Neither calculated nor measured, every value below is a machine-learned model's estimate of what the named method would find. Some random noise has been added.

The estimated HSE06 value of the binding energy (positive if they attract) (between neutral defects) for a defect pair of an Y-for-Si substitution and an Al-for-Si substitution in zinc-blende Si$_{0.5}$Ge$_{0.5}$ (alloy with ordered site occupancy) is 0.2 eV.
The estimated HSE06 value of the cumulative binding energy for the vacancy-centred SbNV cluster in diamond-cubic Ge (remark: all defects neutral) is about 3.0 eV.
With exchange and correlation described by estimated HSE06, the binding energy (positive if they attract) (between neutral defects) for the P-Pd pair (P<sub>Si</sub>–Pd<sub>i</sub>) in zinc-blende SiGe (ordered arrangement of the alloy atoms) is 0.46 eV.
The estimated HSE06 functional places the pairing energy (energy cost of separating the pair) for neutral defects for F on Si's site next to N on Si's site in zinc-blende SiGe (F-43m, an ordered alloy) at 0.8 eV.
Question: For the Bi(Ge)–In(Si) pair in zinc-blende Si0.5Ge0.5 (ordered alloy structure), what is the binding energy (positive if they attract) (between neutral defects) in estimated HSE06? Answer: 1.45 eV.
For the total neutral-cluster binding energy for the vacancy-centred Ge3V cluster in silicon (Si), the estimated HSE06 value is about 1.5 eV.
Method: estimated HSE06; property: overall binding energy; structure: the dopant-decorated vacancy SnC3V in diamond cubic silicon (No. 227) (remark: all defects neutral); value: 2.1 eV.
System: the complex formed by substitutional Sn on the Ge site and a Na interstitial in zinc-blende SiGe (F-43m, cubic, an ordered alloy); functional: estimated HSE06; binding energy (positive if they attract) (between neutral defects): about 0.2 eV.
The entry for interstitial gold held at a single Be3V defect in α-germanium records the estimated HSE06 sequential binding energy (energy with which the preformed neutral cluster holds one further neutral interstitial) as about 4.21 eV.
